Crystal  Functional  Remark  Valence band offset ΔE_v (positive if lower in the second layer) [eV]
Ga0.75In0.25P–Ga0.875In0.125P heterointerface, coherently strained to (001)-oriented GaAs  ML-HSE06 + spin-orbit coupling  this method failed a lab check  -0.1
Ga0.25In0.75As–Al0.25In0.75P heterointerface, coherently strained to (001)-oriented AlAs0.25Sb0.75  ML-HSE06 + spin-orbit coupling  this method failed a lab check  0.3
Hg0.375Cd0.125Mg0.5Te–Mg0.5Cd0.5Te heterointerface, coherently strained to (001)-oriented CdTe  ML-HSE06 + spin-orbit coupling  this method failed a lab check  0.2
Ge0.9375Sn0.0625/Si0.96875Ge0.03125 on Si0.5Ge0.5(001)  ML-HSE06 + spin-orbit coupling  this method failed a lab check  0.9
Al0.125In0.875As–In0.375Al0.625As0.125Sb0.875 heterointerface, coherently strained to (001)-oriented InP  ML-HSE06 + spin-orbit coupling  this method failed a lab check  -0.6
In0.75Ga0.25As0.8125Sb0.1875–InP heterointerface, coherently strained to (001)-oriented InP  ML-HSE06 + spin-orbit coupling  this method failed a lab check  0.8
CdTe–InSb0.5P0.5 heterointerface, coherently strained to (001)-oriented InAs0.25Sb0.75  ML-HSE06 + spin-orbit coupling  this method failed a lab check  -0.4
Cd0.875Zn0.125Se–In0.3125Ga0.6875As0.9375Sb0.0625 heterointerface, coherently strained to (110)-oriented In0.625Al0.375As  ML-HSE06 + spin-orbit coupling  this method failed a lab check  -0.9
GaAs–MgSe heterointerface, coherently strained to (001)-oriented GaSb  ML-HSE06 + spin-orbit coupling  this method failed a lab check  1.9
Al0.5Ga0.5P/AlP on GaP(110)  ML-HSE06 + spin-orbit coupling  this method failed a lab check  0.3
In0.25Al0.125Ga0.625As–GaAs heterointerface, coherently strained to (001)-oriented GaP  ML-HSE06 + spin-orbit coupling  this method failed a lab check  0.0
AlAs0.0625P0.9375/Si0.8125Ge0.1875 on InAs(110)  ML-HSE06 + spin-orbit coupling  this method failed a lab check  -0.7